Task: estimate the ML-DFT (r2SCAN) result for FeZnAl3 (P21/m).
Answer: maximum ρλ over the transport axes 44.7 ×10⁻¹⁶ Ω m²

Task: estimate the ML-DFT (r2SCAN) result for Fe3Co3Ga2 (Pmmm).
Answer: maximum ρλ over the transport axes 18.1 ×10⁻¹⁶ Ω m²

Task: estimate the ML-DFT (r2SCAN) result for Co3Zn7 (C2/m).
Answer: maximum ρλ over the transport axes 21.3 ×10⁻¹⁶ Ω m²

Q: What does ML-DFT (r2SCAN) give for Y2Ni4GaGe3 (P-4m2)?
A: The maximum ρλ over the transport axes is 20.1 ×10⁻¹⁶ Ω m².

Q: What does ML-DFT (r2SCAN) give for AuPt2Al2 (I4/mmm)?
A: The maximum ρλ over the transport axes is 15.9 ×10⁻¹⁶ Ω m².

Task: estimate the ML-DFT (r2SCAN) result for BaAu4Zn6 (P-6m2).
Answer: maximum ρλ over the transport axes 19.0 ×10⁻¹⁶ Ω m²

Q: What does ML-DFT (r2SCAN) give for TaMnNi4 (C2/m)?
A: The maximum ρλ over the transport axes is 25.0 ×10⁻¹⁶ Ω m².

Task: estimate the ML-r²SCAN+rVV10 result for CuZnTe2 (P-4m2).
Answer: maximum ρλ over the transport axes 20.3 ×10⁻¹⁶ Ω m²

Q: What does ML-DFT (r2SCAN) give for Ca2NiAl2 (C2/m)?
A: The maximum ρλ over the transport axes is 38.8 ×10⁻¹⁶ Ω m².

Q: What does ML-r²SCAN+rVV10 give for Nd12TlGaTe10 (P1)?
A: The maximum ρλ over the transport axes is 33.9 ×10⁻¹⁶ Ω m².

Q: What does ML-DFT (r2SCAN) give for Ti2Ga2Al (P4/m)?
A: The maximum ρλ over the transport axes is 19.8 ×10⁻¹⁶ Ω m².

Task: estimate the ML-DFT (r2SCAN) result for Cd3Ta3NbN8 (R-3m).
Answer: maximum ρλ over the transport axes 45.3 ×10⁻¹⁶ Ω m²